Ba2PtO8H8 (#14) by ML-r²SCAN => universal elastic anisotropy (A_U) 0.40
Ta4CuC (Pm) by ML-r²SCAN => universal elastic anisotropy (A_U) 0.39
intermetallic Ga2Cu4Pd9Rh2 (#23) by ML-r²SCAN => universal elastic anisotropy (A_U) 1.52
zirconium indium gallium nitride (Zr4InGaN2) (#187) by ML-r²SCAN => universal elastic anisotropy (A_U) 0.052
zirconium molybdenum boride (Zr2MoB2) (#127) by ML-r²SCAN => universal elastic anisotropy (A_U) 0.138
cerium hafnium zirconium oxide (CeHf3Zr4O16) (#119) by ML-r²SCAN => universal elastic anisotropy (A_U) 7.9
Zr3Ir3Ge (P-62m) by ML-r²SCAN => universal elastic anisotropy (A_U) 0.44
K2TcF8 (Pnma) by ML-r²SCAN => universal elastic anisotropy (A_U) 0.42
nickel chromium sulfide (NiCrS4) (#12) by ML-r2SCAN+rVV10 => universal elastic anisotropy (A_U) 4.8
Rh5Sb (I4/m) by ML-r²SCAN => universal elastic anisotropy (A_U) 0.38
Ba4Co8AsP3N4 (P4/nmm) by ML-r²SCAN => universal elastic anisotropy (A_U) 0.70
In2MgPO6 (#1) by ML-r2SCAN+U => universal elastic anisotropy (A_U) 0.76
MgAg4Sb3 (C2/m) by ML-r²SCAN => universal elastic anisotropy (A_U) 1.79
intermetallic BaAg5In (#62) by ML-r²SCAN => universal elastic anisotropy (A_U) 0.275
Ga2CuRh2FeTi2 (#115) by ML-r²SCAN => universal elastic anisotropy (A_U) 1.83
Se4IrGa5 (P4/mmm) by ML-r²SCAN => universal elastic anisotropy (A_U) 1.07